Machine-learning estimates, not calculations

## 4H-silicon carbide, pair made of a Cr interstitial and substitutional Se on the Si site
surrogate HSE06 results
pair binding energy (isolated defects minus complex) for (Se(Si)–Cr(i))^• from Se(Si)^× + Cr(i)^•: 1.14 eV

## aluminum nitride (AlN) (P6_3mc, #186), N-vacancy-assisted migration of N-site Te, wurtzite, neutral
surrogate r²SCAN results
migration barrier: 5.18 eV

## silicon-I, pair made of a Li interstitial and a Li interstitial
ML-HSE06 results
pair binding energy (isolated defects minus complex) for (Li(i)–Li(i))^× from Li(i)^• + Li(i)^• + 2 e⁻: -0.03 eV

## rutile tin dioxide, pair made of substitutional Si on the Sn site and substitutional N on the O site
estimated HSE06 results
remark: shallow levels aren't counted
transition level ε(2+/0) measured from the VBM: 1.26 eV